According to ML-r2SCAN+rVV10, NaK3Te2 [Ibam] has a vibrational Helmholtz free energy at 100 K of 9.3 meV atom⁻¹.
According to ML-r2SCAN+U, CaNiS2O8 [C2/m] has a vibrational Helmholtz free energy at 100 K of 90.9 meV atom⁻¹.
At the ML-DFT-r2SCAN level, YLiGe2N4 [Fdd2] shows a vibrational Helmholtz free energy at 100 K of 74.7 meV atom⁻¹.
At the ML-r2SCAN+rVV10 level, SrLiBiSe3 [P21/m] shows a vibrational Helmholtz free energy at 100 K of 18.3 meV atom⁻¹.
At the ML-DFT-r2SCAN level, Co2Ge [P63/mmc] shows a vibrational Helmholtz free energy at 100 K of 31.5 meV atom⁻¹.
According to ML-DFT-r2SCAN, AlInCdSe2S2 [C2] has a vibrational Helmholtz free energy at 100 K of 29.8 meV atom⁻¹.
At the ML-DFT-r2SCAN level, Al5O10As [Pnma] shows a vibrational Helmholtz free energy at 100 K of 89.9 meV atom⁻¹.
According to ML-DFT-r2SCAN, Sn3GaC3N [Pm] has a vibrational Helmholtz free energy at 100 K of 70.8 meV atom⁻¹.
At the ML-DFT-r2SCAN level, bismuth niobate [Pbcn] shows a vibrational Helmholtz free energy at 100 K of 57.5 meV atom⁻¹.
At the ML-r2SCAN+rVV10 level, LaGeS3 [P21/c] shows a vibrational Helmholtz free energy at 100 K of 32.7 meV atom⁻¹.
According to ML-DFT-r2SCAN, CoGeB2O6 [R-3] has a vibrational Helmholtz free energy at 100 K of 104.9 meV atom⁻¹.
According to ML-DFT-r2SCAN, Ti10Si6C [P-31m] has a vibrational Helmholtz free energy at 100 K of 52.9 meV atom⁻¹.
According to ML-DFT-r2SCAN, Ni3Ti2P3 [Pnma] has a vibrational Helmholtz free energy at 100 K of 46.4 meV atom⁻¹.
At the ML-DFT-r2SCAN level, InCuBa2S4 [Pna21] shows a vibrational Helmholtz free energy at 100 K of 23.2 meV atom⁻¹.
According to ML-DFT-r2SCAN, CuHfSi [P63/mmc] has a vibrational Helmholtz free energy at 100 K of 35.3 meV atom⁻¹.
At the ML-r2SCAN+rVV10 level, LaSrBaGeN [P21/m] shows a vibrational Helmholtz free energy at 100 K of 19.2 meV atom⁻¹.
At the ML-DFT-r2SCAN level, Cu6PdGe [Pm] shows a vibrational Helmholtz free energy at 100 K of 24.3 meV atom⁻¹.
At the ML-DFT-r2SCAN level, KMg3Pd(AsO4)3 [C2/c] shows a vibrational Helmholtz free energy at 100 K of 71.9 meV atom⁻¹.
At the ML-DFT-r2SCAN level, NiV7Al20Sc11 [Fm-3m] shows a vibrational Helmholtz free energy at 100 K of 40.9 meV atom⁻¹.
According to ML-DFT-r2SCAN, Ho3Al2 [P42/mnm] has a vibrational Helmholtz free energy at 100 K of 19.9 meV atom⁻¹.
According to ML-r2SCAN+rVV10, AuKO [I4/mmm] has a vibrational Helmholtz free energy at 100 K of 33.6 meV atom⁻¹.
According to ML-DFT-r2SCAN, Sc2CuSbO6 [R3] has a vibrational Helmholtz free energy at 100 K of 62.6 meV atom⁻¹.
At the ML-DFT-r2SCAN level, Ba3MgIn3MoN7 [P1] shows a vibrational Helmholtz free energy at 100 K of 48.0 meV atom⁻¹.
At the ML-DFT-r2SCAN level, ZnNa2GeO4 [Pc] shows a vibrational Helmholtz free energy at 100 K of 60.5 meV atom⁻¹.
According to ML-r2SCAN+rVV10, LiBrF6 [P21] has a vibrational Helmholtz free energy at 100 K of 48.9 meV atom⁻¹.
According to ML-r2SCAN+U, Cs2KTiF6 [P-1] has a vibrational Helmholtz free energy at 100 K of 30.3 meV atom⁻¹.
At the ML-DFT-r2SCAN level, Cd2Sb2CO7F3 [Pnma] shows a vibrational Helmholtz free energy at 100 K of 67.3 meV atom⁻¹.
At the ML-DFT-r2SCAN level, SnVZrCa3Sb6 [P-1] shows a vibrational Helmholtz free energy at 100 K of 16.8 meV atom⁻¹.
According to ML-DFT-r2SCAN, DyNaAs4O12 [C2/c] has a vibrational Helmholtz free energy at 100 K of 73.9 meV atom⁻¹.
According to ML-r2SCAN+U, Co3V4ZrLiO15 [Pmn21] has a vibrational Helmholtz free energy at 100 K of 70.7 meV atom⁻¹.
At the ML-r2SCAN+rVV10 level, InAgP2WSe9 [P-4m2] shows a vibrational Helmholtz free energy at 100 K of 23.3 meV atom⁻¹.
According to ML-DFT-r2SCAN, AgTiGe2 [P-1] has a vibrational Helmholtz free energy at 100 K of 24.7 meV atom⁻¹.